Formula; Symmetry; Theory; Conduction spin splitting coefficient α [eV Å]
RbKAl2F8; R-3; ML-r²SCAN+SOC; 0.0000
ZrOTe; P4/nmm; ML-r²SCAN+SOC; 0.0000
Lu2Sc6Ta3AuO21; P-1; ML-r²SCAN+SOC; 0.0000
Al2CCl2; R-3m; ML-r²SCAN+SOC; 0.0000
SnS2O6F2; P2_1/c; ML-r²SCAN+SOC; 0.0000
Ag4H14Cl2N2O; C2/c; ML-r²SCAN+SOC; 0.0000
SbAs3S9; P-1; ML-r²SCAN+SOC; 0.0000
BaB2C2; P-1; ML-r²SCAN+SOC; 0.0000